formula, space group, theory, remark, result
amorphous Si56H23N21 at 2.154 g/cm³, -, ML-r2SCAN, a learned potential made the glass, low-frequency dielectric constant 10.4
MgZr₂TiC₂N₂, R-3m, ML-r2SCAN, -, bulk elastic modulus 219 GPa